Estimated by a model fitted to DFT

GeO2 [P3121], I atom at an interstitial site [+1], α-quartz
functional: surrogate r2SCAN
activation energy for migration: 0.83 eV

Ga2O3 [C2/m], C migration by the vacancy mechanism, β-phase, on O's site, paired with a vacancy of O, charge -2
functional: surrogate r2SCAN
activation energy for migration: 3.58 eV

ZrO2, Pd interstitial, q = +4, monoclinic
functional: surrogate r2SCAN
rate-limiting migration barrier: 3.39 eV

Y3Al5O12 [Ia-3d], Zr atom at an interstitial site in the +4 charge state, garnet
functional: ML-r2SCAN
energy barrier for diffusion (excluding formation): 1.7 eV

BeO [P63mc], migration of interstitial Ti, wurtzite, charge 0
functional: estimated r2SCAN
kinetic barrier to long-range diffusion: 1.22 eV

SnO2 [P42/mnm], diffusing I interstitials in the +3 charge state, rutile
functional: ML-estimated r2SCAN
long-range migration barrier: 1.28 eV

ZrSiO4 [I41/amd], S migration by the vacancy mechanism, zircon-type, on O's site, paired with a vacancy of O, charge +2
functional: ML-r2SCAN
diffusion barrier: 2.34 eV

TiO2 [I41/amd], Te interstitial in the 0 charge state, anatase
functional: ML-estimated r2SCAN
migration barrier: 1.06 eV

polar orthorhombic HfO2, interstitial Ti atoms carrying total charge 0
functional: surrogate r2SCAN
diffusion barrier: 2.22 eV

bulk 2H-MoS2, +3 state of interstitial Ta
functional: surrogate HSE06
migration enthalpy: 1.52 eV

4H-SiC, Cu_C–V_C pair in charge state +2
functional: estimated r2SCAN
migration enthalpy: 3.99 eV

Si [Fd-3m], Fe_Si–V_Si complex, q = +1, diamond-cubic
functional: ML-r2SCAN
migration barrier: 1.36 eV

MgO [Fm-3m], C migration by the interstitial mechanism, rock-salt, charge +2
functional: surrogate r2SCAN
activation energy for migration: 2.08 eV

HfSiO4, interstitially diffusing Mn [0], zircon-type
functional: estimated r2SCAN
migration barrier: 0.58 eV

zinc-blende ZnS, Sn_Zn + V_Zn complex with charge -2
functional: ML-estimated HSE06
rate-limiting migration barrier: 1.59 eV

Si3N4, mobile interstitial Al in charge state -1, β-phase
functional: ML-estimated r2SCAN
kinetic barrier to long-range diffusion: 0.52 eV

zinc-blende GaP, N interstitial with charge +2
functional: estimated r2SCAN
migration energy: 1.55 eV

ZnSe, mobile interstitial Ni [+2], zinc-blende
functional: estimated r2SCAN
rate-limiting migration barrier: 0.53 eV

SrTiO3 [I4/mcm], diffusing Ni interstitials in the 0 charge state, tetragonal
functional: estimated r2SCAN
hopping barrier for long-range diffusion: 1.19 eV

Pt, vacancy-mediated F_Pt (V_Pt partner), fcc
functional: ML-estimated r2SCAN
long-range migration barrier: 0.72 eV

α-quartz SiO2, Ag interstitial, q = +2
functional: estimated r2SCAN
long-range migration barrier: 0.18 eV

ZnO, interstitial Ti atom with charge +2, wurtzite
functional: ML-r2SCAN
hopping barrier for long-range diffusion: 1.14 eV

In2O3 [Ia-3], diffusing C interstitials with charge 0, bixbyite
functional: ML-estimated r2SCAN
migration barrier: 2.18 eV

GaSb [F-43m], N migration by the interstitial mechanism, zinc-blende, charge +1
functional: ML-HSE06
diffusion barrier: 1.01 eV